Rough figures, taken from calculations and perturbed at random

{"compound": "diamond cubic Si", "space_group": "Fd-3m", "system": "Al on Si's site next to Te on Si's site", "method": "approximate HSE06", "binding energy (energy cost of separating the pair) for Fermi energy at the valence band edge [eV]": 1.26}
{"compound": "HfZrO4", "space_group": "Pc", "system": "Hf-site Al adjacent to Hf-site Mg, modeled as an ordered alloy", "method": "approximate HSE06", "remark": "the host may rearrange around Al_Hf–Mg_Hf(+1); a lower state of Al_Hf–Mg_Hf(+1) may be missing; the host may rearrange around Mg_Hf(+1); a lower state of Mg_Hf(+1) may be missing", "binding energy (energy cost of separating the pair) for Al_Hf (q = 0) + Mg_Hf (q = +1) → (Al_Hf–Mg_Hf) (q = +1) [eV]": 1.51}
{"compound": "monoclinic HfO2", "system": "Hf-site In adjacent to O-site S", "method": "approximate HSE06", "remark": "In_Hf–S_O(+7) may not be converged; the host may rearrange around In_Hf(+1); the host may rearrange around S_O(+6); S_O(+6) may not be converged; a level of In_Hf–S_O may be missing", "binding energy (energy cost of separating the pair) for In_Hf (q = +1) + S_O (q = +6) → (In_Hf–S_O) (q = +7) [eV]": 1.69}
{"compound": "ZnSe", "space_group": "F-43m", "system": "S migration by the vacancy mechanism, zinc-blende, on Se's site, paired with a vacancy of Se, charge 0", "method": "approximate r²SCAN", "migration barrier for 3D diffusion [eV]": 2.62}
{"compound": "4H-SiC", "space_group": "P63mc", "system": "Si on C's site next to interstitial O", "method": "approximate HSE06", "binding energy (energy cost of separating the pair) for neutral defects [eV]": 0.67}
{"compound": "monoclinic ZrO2", "system": "Zr-site Ga adjacent to Zr-site Mg", "method": "approximate HSE06", "remark": "the host may rearrange around Ga_Zr–Mg_Zr(-1)", "(1−/3−) transition level above the valence band [eV]": 1.73}
{"compound": "alpha-quartz SiO2", "system": "Si-site Ga adjacent to interstitial Na", "method": "approximate HSE06", "binding energy (energy cost of separating the pair) for Ga_Si (q = 0) + Na_i (q = +1) → (Ga_Si–Na_i) (q = +1) [eV]": 0.37}
{"compound": "alpha-Al2O3", "space_group": "R-3c", "system": "O-site C adjacent to an O-site vacancy", "method": "approximate HSE06", "remark": "the host may rearrange around C_O–v_O(-2)", "(1−/2−) double acceptor level above the valence band [eV]": 5.66}
{"compound": "GaN", "system": "N-site As adjacent to interstitial H", "method": "approximate HSE06", "binding energy (energy cost of separating the pair) for Fermi energy at mid-gap [eV]": 0.44}
{"compound": "GaSb", "system": "Ni interstitial migration, net charge 0", "method": "approximate r²SCAN", "migration barrier for 3D diffusion [eV]": 0.23}
{"compound": "h-BN", "space_group": "P63/mmc", "system": "C on B's site next to Si on B's site", "method": "approximate HSE06", "(2+/1+) double donor level above the valence band [eV]": 2.63}
{"compound": "GaAs", "system": "Ga on the As site adjacent to Ga-site Mg", "method": "approximate HSE06", "binding energy (energy cost of separating the pair) for Fermi energy at the conduction band edge [eV]": -0.73}
{"compound": "wurtzite BeO", "space_group": "P63mc", "system": "Be-site vacancy adjacent to a Be-site vacancy", "method": "approximate HSE06", "remark": "v_Be–v_Be(-3) may not be converged; v_Be–v_Be can rearrange into a lower defect", "binding energy (energy cost of separating the pair) for V_Be (q = -2) + V_Be (q = -1) → (V_Be–V_Be) (q = -3) [eV]": -0.07}
{"compound": "diamond (C)", "system": "As on a lattice site adjacent to a C interstitial", "method": "approximate HSE06", "(0/1−) acceptor level above the valence band [eV]": 3.94}
{"compound": "zinc blende SiGe", "system": "Ge-site P adjacent to Ge-site P, modeled as an ordered alloy", "method": "approximate HSE06", "remark": "P_Ge–P_Ge(0) can rearrange into a lower defect; P_Ge–P_Ge can rearrange into a lower defect", "binding energy (energy cost of separating the pair) for P_Ge (q = +1) + P_Ge (q = +1) + 2 e⁻ → (P_Ge–P_Ge) (q = 0) [eV]": 0.14}
{"compound": "InGaZnO4", "space_group": "P2/m", "system": "Zn-site Mg adjacent to Zn on the Ga site, modeled as an ordered alloy", "method": "approximate HSE06", "binding energy (energy cost of separating the pair) for neutral defects [eV]": -0.27}